compound & symmetry & case & theory & remark & result \\
\hline
glassy SiN$_{0.316}$ (density 2.102 g/cm³) & - & - & ML-r²SCAN+rVV10 & a learned potential made the glass & formation energy -0.14 eV/atom \\
monolayer MoSe2 on Pt3Sn(111) & - & - & ML-r²SCAN+rVV10 with HSE06 band edges & this method failed a lab check & electron barrier 0.82 eV \\
K$_{0.5}$Na$_{0.5}$Ta$_{0.75}$Nb$_{0.25}$O$_{3}$–Sr$_{x}$Ca$_{1-x}$SnO$_{3}$ (x = 0.5) heterointerface, (001) orientation, at the in-plane lattice constant of SrTiO$_{3}$ & - & - & an ML model of a dielectric-dependent hybrid with spin–orbit coupling & this method failed a lab check & electron barrier from the first layer into the second 0.79 eV \\
NaAuBr4 & P21/c & - & ML-r²SCAN and r²SCAN+rVV10 & - & static dielectric constant 6.35 \\
monoclinic KAlBi & P2$_{1}$/c & (11-1) slab & an ML model of the study of adsorption in HSE06+D4 (starting from r²SCAN's structures) & - & adsorption energy of CO by HSE06+D4 -0.64 eV \\
Mn5Si3-type Ti$_{5}$Si$_{3}$(10-10)/orthorhombic PtO$_{2}$(110) interface & - & - & ML-r²SCAN+rVV10 with HSE06 band edges & this method failed a lab check & electron barrier 0.90 eV \\
monoclinic ZnSiAsP & P2$_{1}$ & (100) slab & ML-DFT (r2SCAN) & - & ionization energy 5.42 eV \\
Cu3Ni4O7 & P1 & - & ML-r²SCAN+U & without LO-TO splitting & highest zone-center phonon 569 cm⁻¹ \\